Output of a DFT surrogate for real and hypothetical materials (not calculations).

| Crystal | Theory | Remark | E_form [eV atom⁻¹] |
|---|---|---|---|
| amorphous Si77Mg13Ti10 oxynitride with 20% N | ML-r²SCAN | a learned potential made the glass | -2.50 |